{"formula": "a-Sn0.28Al0.26Zn0.23W0.23O1.87", "xc": "ML-r2SCAN+rVV10", "remark": "a learned potential made the glass", "ΔE_form [eV per atom]": -2.21}
{"formula": "a-Zr0.5Ti0.26Ba0.19Nb0.05O1.835", "xc": "ML-r2SCAN+rVV10", "remark": "a learned potential made the glass", "ΔE_form [eV per atom]": -3.51}
{"formula": "amorphous silicon aluminum phosphorus oxynitride (Al/(Si+Al+P) = 0.12, P/(Si+Al+P) = 0.08, N/(N+O) = 0.41)", "xc": "ML-r2SCAN+rVV10", "remark": "a learned potential made the glass", "ΔE_form [eV per atom]": -2.07}
{"formula": "amorphous Sn57Nb21In12Al10 oxide", "xc": "ML-r2SCAN+rVV10", "remark": "a learned potential made the glass", "ΔE_form [eV per atom]": -2.13}
{"formula": "a-Hf0.66Ga0.34O1.83", "xc": "ML-r2SCAN+rVV10", "remark": "a learned potential made the glass", "ΔE_form [eV per atom]": -3.21}
{"formula": "amorphous aluminum scandium silicon hafnium oxynitride (Sc/(Al+Sc+Si+Hf) = 0.21, Si/(Al+Sc+Si+Hf) = 0.14, Hf/(Al+Sc+Si+Hf) = 0.05, N/(N+O) = 0.4)", "xc": "ML-r2SCAN+rVV10", "remark": "a learned potential made the glass", "ΔE_form [eV per atom]": -2.52}
{"formula": "amorphous Ge23Se67Te10", "xc": "ML-r2SCAN+rVV10", "remark": "a learned potential made the glass", "ΔE_form [eV per atom]": -0.11}
{"formula": "amorphous Fe0.86Y0.06B0.08 alloy", "xc": "ML-DFT-r2SCAN", "remark": "a learned potential made the glass", "ΔE_form [eV per atom]": 0.10}
{"formula": "a-Hf0.41Ti0.35La0.24O1.88", "xc": "ML-r2SCAN+rVV10", "remark": "a learned potential made the glass", "ΔE_form [eV per atom]": -3.63}
{"formula": "amorphous phosphorus aluminum oxynitride (Al/(P+Al) = 0.45, N/(N+O) = 0.31)", "xc": "ML-r2SCAN+rVV10", "remark": "a learned potential made the glass", "ΔE_form [eV per atom]": -2.19}
{"formula": "amorphous Ti0.4W0.32Zr0.28 alloy", "xc": "ML-DFT-r2SCAN", "remark": "a learned potential made the glass", "ΔE_form [eV per atom]": 0.20}
{"formula": "a-Ta0.42In0.15As0.43", "xc": "ML-r2SCAN+rVV10", "remark": "a learned potential made the glass", "ΔE_form [eV per atom]": -0.20}